Estimated by a model fitted to DFT

α-Al₂O₃ [R3̄c], Ca substituting for Al adjacent to a C interstitial defect / estimated HSE06 hybrid DFT (remark: shallow levels aren't counted) / E_c − ε(+3/+1): 5.36 eV
low quartz (SiO₂), As substituting for Si adjacent to a Cu interstitial defect / ML-estimated HSE06 hybrid DFT (remark: shallow levels aren't counted) / E_c − ε(+3/+2): 7.39 eV